Machine-learning estimates, not calculations

* monoclinic HfO$_{2}$, complex of a Nb substitutional on Hf and an interstitial F atom ($\mathrm{Nb_{Hf}}$–$\mathrm{F_{i}}$): ML-predicted HSE06 (remark: shallow levels aren't counted) charge-state transition level (2-/-) referenced to the VBM 4.68 eV